However they are worded, all statements below give machine-learned estimates of the named method's results, not calculations or measurements. Some random noise has been added.

This section concerns the S interstitial at the interface between a-SiO₂ and Si(001) (remark: an idealized interface; a learned potential made the glass), whose segregation energy (best interface site versus semiconductor bulk, negative values favour pile-up) in ML-estimated r²SCAN is -2.3 eV.
For one F atom in an interstitial position located at the Si(111)/Zr₅Ge₃ (Mn5Si3 type) boundary (remark: an idealized interface), the best-site segregation energy (interface minus semiconductor interior) at the ML-estimated r²SCAN level of theory is about -2.4 eV.
The ML-estimated r²SCAN prediction for the interfacial dopant segregation energy of an interface between NbB and Si(111) containing an extra Sc atom between lattice sites (remark: an idealized interface) is about -2.3 eV.
For a system consisting of a single Co interstitial placed at the Pt₂Ge-on-Si(001) interface (remark: an idealized interface), the ML-estimated r²SCAN interface segregation energy (referenced to the dopant inside the semiconductor, negative if the best interface site attracts it) is -2.21 eV.
Modelling an interstitial Zn atom located at the SiGe(001)/CaGe (CrB type) boundary (remark: an idealized interface) with ML-estimated r²SCAN, one finds that the bulk-to-interface segregation energy is -1.8 eV.
For an interface between Ni₃Ge and Si(001) containing the Cl_i defect (remark: an idealized interface), we find the ML-estimated r²SCAN interface segregation energy (lowest-energy interface site minus semiconductor bulk site) to be -2.99 eV.
The predicted minimum segregation energy (interface minus semiconductor interior, at the most favourable site) for one P atom in place of a host Ge atom at the interface of Ge(110) with an overlayer of NbGe₂ (remark: an idealized interface), using ML-estimated r²SCAN, is -1.3 eV.
Based on ML-estimated r²SCAN, the interface segregation energy (referenced to the dopant inside the semiconductor, negative if the best interface site attracts it) for the Ru_i defect at the boundary between Si(001) and a film of Ni₃Ge (remark: an idealized interface) is estimated at -2.5 eV.
If ML-estimated r²SCAN is used for an interstitial Fe atom at the boundary between Ge(001) and a film of AuZn (remark: an idealized interface), the resulting segregation energy per atom (most stable interface position minus a position inside the semiconductor) is about -2.18 eV.
The ML-estimated r²SCAN functional places the interface segregation energy (lowest-energy interface site minus semiconductor bulk site) for Bi occupying one Si site at the plane of contact between Ti₃Rh₅ and Si(111) (remark: an idealized interface) at -1.3 eV.
Note that the ML-estimated r²SCAN segregation energy (final minus initial energy as the dopant leaves the semiconductor interior for the best interface site) for an interstitial Ti atom where Lu meets Si(111) (remark: an idealized interface) is -2.33 eV.
System: interstitial Zn at the interface between NiGe and Ge(111) (remark: an idealized interface); functional: ML-estimated r²SCAN; interfacial segregation energy: about -2.1 eV.
The short answer is that the ML-estimated r²SCAN interface segregation energy for an interstitial Nb atom at the ZrSi₂/Ge(001) interface (remark: an idealized interface) is -3.0 eV.
When a single Co interstitial at the buried interface of Ga-covered Si(111) (remark: an idealized interface) is treated with ML-estimated r²SCAN, the segregation energy is -1.6 eV.
The ML-estimated r²SCAN value of the minimum segregation energy (interface minus semiconductor interior, at the most favourable site) for the N_i defect at the Si(110) face beneath a layer of TaV₂ (relaxed from COD 1527465) (remark: an idealized interface) is -1.8 eV.
